Formula; Space group; Case; Functional; Remark; (-/0) acceptor level above the valence band [eV]
ScSbSe3; R3m; Mn on Sc's site; ML-r2SCAN+rVV10 with HSE06 band edges; further charges may be stable; 0.16
Cu2Mo2O7; No. 2; niobium incorporated on the molybdenum sublattice; ML-HSE06 hybrid DFT; further charges may be stable; 0.53